About these data: all values are estimated by a machine-learned model of the named method and are neither calculated nor measured. Some random noise has been added.

Question: For one Zr atom in an interstitial position added to the vacancy-dopant cluster Mg3V in silicon, what is the neutral-interstitial binding energy in estimated HSE06? Answer: about 2.1 eV.
Our estimated r2SCAN estimate of the interfacial segregation energy (energy at the preferred interface site, taking the semiconductor interior as zero) for interstitial Sc at the junction of Cr and Si(111) (remark: an idealized interface) is -2.3 eV.
The estimated r2SCAN number for the segregation energy (minimum dopant energy over interface sites minus its energy within the semiconductor) of In substituting for Si at the boundary between Si(110) and a film of LaSn3 (remark: an idealized interface) is -1.65 eV.
For substitutional Mg on the Si site at the Si(001) face beneath a layer of Pt (remark: an idealized interface), we find the estimated r2SCAN segregation energy (negative when the best interface site is more stable than a site inside the semiconductor) to be -3.8 eV.
The estimated HSE06 data give the defect-pair binding energy (all species neutral, positive for attraction) for a pair of adjacent defects in Ge (Fd-3m) comprising Sb occupying one Ge site and the Pd interstitial as 0.3 eV.
Using estimated HSE06, we find that the binding energy (neutral pair relative to its separate neutral parts, positive if bound) for the nearest-neighbour pair of the V_Ga defect and Bi at a site normally held by Zn in InGaZnO4 (P2/m) is 4.49 eV.
As for the first-neighbour pair formed by interstitial Ag and Sr at a site normally held by Si in Si (Fd-3m) (remark: all defects neutral), the defect-defect binding energy with estimated HSE06 comes out at about 3.1 eV.
With exchange and correlation described by estimated HSE06, the pair stabilization energy (energy saved by combining two neutral defects into a neutral complex) for the Be-on-Ge substitution paired with interstitial Pt at nearest-neighbour distance in SiGe, ordered as zinc blende (the real alloy is random) is 1.5 eV.
The predicted interstitial-to-cluster binding energy for a monovacancy with three Se substituted in its first shell in Si (Fd-3m) after capturing interstitial Zn (remark: all defects neutral), using estimated HSE06, is 2.70 eV.
The estimated r2SCAN data give the relaxed work of adhesion for W(110) on HfO2(001) (baddeleyite structure) with Al impurities at 6.3e14 cm⁻² where the two meet (remark: not checked against measurements) as about 1.3 J/m².
